Approximate values: calculated results with some random noise added.

This section concerns the hexagonal La(0001)/wurtz-stannite Cu2HgSiS4(010) interface (remark: this method failed a lab check: a barrier's change between two metals on one substrate), whose hole barrier in approximate r²SCAN+rVV10 with HSE06 band edges is 0.34 eV.
Using approximate r²SCAN with HSE06 band edges, we find that the hole barrier for Ge(001) contacted by MoP (remark: this method failed its lab check) is about 0.23 eV.
We report the approximate r²SCAN with HSE06 band edges hole barrier for CdSe(000-1) contacted by ZrSi (remark: this method failed a lab check: a barrier's change between two contacts on one III–V crystal; this method failed a lab check: a barrier's change between two nitrides or other such compounds on Si or Ge) as 1.8 eV.
With approximate r²SCAN with HSE06 band edges, the hole barrier for ZrZn2 on ZnTe(001) (remark: this method failed its lab check) is about 0.8 eV.
What does approximate r²SCAN+rVV10 with HSE06 band edges give for the hole barrier of the fcc Rh(110)/cubic SiGe(110) interface (remark: this method failed a lab check: a barrier's change between two metals on one substrate)? about 0.91 eV.
Result for AlGaN2(0001) contacted by YAg (remark: this method failed its lab check), approximate r²SCAN with HSE06 band edges level, hole barrier: about 3.4 eV.
Evaluating the hole barrier for the orthorhombic Cr3C2(100)/hexagonal Si3N4(10-10) interface (remark: this method failed a lab check: a barrier's change between two metals on one substrate) with approximate r²SCAN+rVV10 with HSE06 band edges gives about 2.48 eV.
For the hexagonal AuSn(0001)/cubic AlP(110) interface (remark: this method failed a lab check: a barrier's change between two metals on one substrate), the approximate r²SCAN+rVV10 with HSE06 band edges hole barrier is about 1.4 eV.
This section concerns the cubic VN(100)/orthorhombic Sr3Sn2O7(100) interface (remark: this method failed a lab check: a barrier's change between two metals on one substrate), whose hole barrier in approximate r²SCAN+rVV10 with HSE06 band edges is about 3.34 eV.
In the case of Fm-3m ZrC(100) on Pmc21 InGaN2(010) [wurtzite (10-10)] (remark: this method failed a lab check: a barrier's change between two metals on one substrate), the hole barrier from approximate r²SCAN+rVV10 with HSE06 band edges is about 1.98 eV.
